Surrogate-model predictions

{"formula": "ferroelectric orthorhombic HfO2", "case": "iron-on-hafnium substitution next to nickel at an interstitial site", "xc": "surrogate HSE06", "remark": "shallow levels aren't counted", "(3−/4−) transition level below the conduction band [eV]": 0.38}